Machine-learning estimates, not calculations

Task: estimate the estimated HSE06 result for the Cl_O-Li_Al complex in alpha-Al2O3 (space group R-3c).
Answer: Fermi-level-dependent binding energy at the valence band's top 1.18 eV

Q: What does surrogate HSE06 give for a complex of the S_O substitutional defect and a single Be atom replacing Zn at nearest-neighbour separation in B4 ZnO?
A: The fixed-charge binding energy for Be_Zn(+1) + S_O(+2) + h⁺ → Be_Zn–S_O(+4) is 0.86 eV.

Task: estimate the ML-predicted HSE06 result for the nearest-neighbour pair of Nb on the Zr sublattice and the Ta_Zr substitutional defect in monoclinic ZrO2 (space group P21/c).
Answer: Fermi-level-dependent binding energy at the conduction band's bottom 0.09 eV

Task: estimate the ML-estimated HSE06 result for the Co_C-In_C complex in 4H-SiC.
Answer: binding energy (positive if they attract) (Co_C(0) + In_C(-1) → Co_C–In_C(-1)) 0.55 eV

Task: estimate the ML-predicted HSE06 result for one Li atom in an interstitial position and substitutional Ba on the Ti site on neighbouring sites in rutile TiO2.
Answer: E_B (neutral) 2.5 eV

Q: What does ML-estimated HSE06 give for C substituting for N immediately neighbouring C at a site normally held by N in β-Si3N4?
A: The binding energy (positive if they attract) (between neutral defects) is 0.83 eV.

Task: estimate the ML-estimated HSE06 result for the nearest-neighbour pair of an extra Li atom between lattice sites and Si on the O sublattice in monoclinic HfO2 (space group P21/c).
Answer: pair binding energy at total charge -1 0.91 eV

Task: estimate the ML-predicted HSE06 result for a complex of Si substituting for N and the Ga monovacancy at nearest-neighbour separation in wurtzite GaN.
Answer: Fermi-level-dependent binding energy at the conduction band's bottom 0.33 eV

Q: What does ML-HSE06 give for the first-neighbour pair formed by an extra Na atom between lattice sites and one W atom in place of a host Sn atom in rutile SnO2 (space group P42/mnm)?
A: The neutral complex dissociation energy is 0.14 eV.

Task: estimate the estimated HSE06 result for Ca on Ga's site next to Nb on Ga's site in beta-Ga2O3 (space group C2/m).
Answer: binding energy (positive if they attract) (Ca_Ga(-1) + Nb_Ga(+1) → Ca_Ga–Nb_Ga(0)) 0.54 eV

Q: What does surrogate HSE06 give for one Na atom in an interstitial position with Ga at a site normally held by Ge as its nearest neighbour in zinc-blende SiGe (space group F-43m) (an ordered alloy)?
A: The equilibrium binding energy at the conduction band's bottom is 0.48 eV.

Q: What does ML-predicted HSE06 give for Ba on B's site next to Nb on B's site in zinc-blende BAs?
A: The pair binding energy for a Fermi level at the conduction band's bottom is 0.29 eV.

Task: estimate the ML-estimated HSE06 result for a Na_i interstitial beside an Al_Zn substitution in zinc-blende ZnSe.
Answer: binding energy with pair and constituents neutral -0.39 eV

Task: estimate the ML-HSE06 result for one S atom in place of a host N atom and Te at a site normally held by N side by side in wurtzite AlN (space group P63mc).
Answer: fixed-charge binding energy (q = +2) -0.4 eV

Q: What does estimated HSE06 give for the Al_Ga-Sn_Ga pair in zinc-blende GaAs (space group F-43m)?
A: The complex binding energy with E_F at mid-gap is -0.01 eV.

Task: estimate the ML-predicted DFT-HSE06 result for a pair made of an Al-on-Si substitution and interstitial vanadium in zircon (ZrSiO<sub>4</sub>).
Answer: binding energy (positive if they attract) (Al_Si(-1) + vanadium_i(+3) → Al_Si–vanadium_i(+2)) 1.68 eV

Task: estimate the surrogate HSE06 result for the nearest-neighbour configuration of Sn substituting for Y and F occupying one O site in cubic Y2O3 (space group Ia-3).
Answer: charge-conserving binding energy for F_O(-1) + Sn_Y(-1) → F_O–Sn_Y(-2) 0.87 eV

Q: What does ML-estimated HSE06 give for a single Te atom replacing Ge next to the Zn_Ge substitutional defect in alpha-Ge?
A: The neutral complex dissociation energy is 2.95 eV.

Q: What does estimated HSE06 give for Ga at a W site paired with substitutional N on the Se sublattice in 2H-WSe2 (space group P63/mmc)?
A: The fixed-charge binding energy (q = -3) is -0.7 eV.

Q: What does ML-predicted HSE06 give for a Li_Mg substitution beside La substituting for Mg in rock-salt MgO?
A: The fixed-charge binding energy for La_Mg(+1) + Li_Mg(0) → La_Mg–Li_Mg(+1) is 0.31 eV.

Q: What does ML-predicted HSE06 hybrid DFT give for the complex formed by substitutional tantalum on the gallium site and the vanadium interstitial in monoclinic InGaZnO$_{4}$ (space group P2/m) (an ordered alloy)?
A: The binding energy (positive = bound) for neutral defects is 0.51 eV.

Task: estimate the surrogate HSE06 result for one W atom in place of a host Ga atom with one Al atom in place of a host Ga atom as its nearest neighbour in zinc-blende GaP.
Answer: pair binding energy for a Fermi level at mid-gap 0.03 eV

Task: estimate the ML-HSE06 result for B on Si's site next to interstitial Na in orthorhombic Si2N2O.
Answer: binding energy, neutral complex from neutral partners 5.93 eV

Task: estimate the ML-estimated HSE06 result for Fe on La's site next to interstitial Li in rhombohedral LaAlO3.
Answer: fixed-charge binding energy for Fe_La(0) + Li_i(+1) → Fe_La–Li_i(+1) 0.47 eV